However they are worded, all statements below give machine-learned estimates of the named method's results, not calculations or measurements. Some random noise has been added.

ML-r2SCAN puts the bulk-to-interface transfer energy (dopant energy at the best interface site minus that in the semiconductor) for a single Cr interstitial at the interface that Ge(001) forms with amorphous Al2Si2O7 (remark: an idealized interface; a learned potential made the glass) at -1.64 eV.
At the ML-HSE06 level, the complex binding energy for neutral pair from neutral constituents (positive if bound) for Bi on Ge's site next to Ta on Ge's site in rutile GeO2 (P42/mnm) is about 0.31 eV.
ML-HSE06 puts the binding energy for neutral pair from neutral constituents (positive means attraction) for an Y–H defect pair (Y_Sc–H_O) in cubic Sc2O3 (Ia-3, no. 206) at 0.5 eV.
The ML-HSE06 functional places the complex binding energy for neutral defects (energy released on pairing) for the Cu-Pd pair (Cuᵢ–Pd_Si) in Si-I at 2.0 eV.
What does ML-HSE06 give for the pairing energy (energy released on pairing) for neutral pair from neutral constituents of Au on Y's site next to interstitial Zr in cubic Y2O3 (Ia-3)? about 7.8 eV.
